Values estimated by a neural network for materials that may not exist (not calculations)

compound, theory, valence offset (film less substrate) [eV]
P-4m2 Si3Ge(112) [diamond structure (110)]/C2/c CaAl4O7(11-1) interface, ML-r2SCAN+rVV10 with HSE06 band edges, 3.61
"R-3m Ge4As2Te7(0001)/P6_3/mmc YSF(10-10) interface, coincidence cell 2", ML-r2SCAN+rVV10 with HSE06 band edges, 2.50
R3m BaTiO3(11-20)/P-4m2 Ga2AsP(112) [zincblende (110)] interface, ML-r2SCAN+rVV10 with HSE06 band edges, -3.59
I4_1/amd ScPO4(110)/Cmc2_1 Bi2SiO5(100) interface, ML-r2SCAN+rVV10 with HSE06 band edges, -0.73
Fm-3m PbTe(100)/Pnma LaAsTe(101) interface, ML-r2SCAN+rVV10 with HSE06 band edges, -0.31
F-43m BAs(110) on I-4 Cu2ZnSnS4(100), ML-r2SCAN+rVV10 with HSE06 band edges, 0.34
F-43m BeSe(110)/I4_1/amd BaCu2O2(101) interface, ML-r2SCAN+rVV10 with HSE06 band edges, -2.08
"P4/nmm BaZrN2(001)/P4_2/mnm SnO2(101) interface, coincidence cell 2", ML-r2SCAN+rVV10 with HSE06 band edges, 2.82